Machine-learning estimates, not calculations

The 1NN complex of one Fe atom in an interstitial position with the Co interstitial in HfO2 in Pca21 was studied in estimated HSE06, where its binding energy for Co_i(+2) + Fe_i(+3) → Co_i–Fe_i(+5) equals -1.02 eV.
As on Si's site next to Lu on C's site in 4H-SiC was studied in ML-estimated HSE06, where its energy gain upon As_Si(+1) + Lu_C(+1) → As_Si–Lu_C(+2) equals 0.44 eV.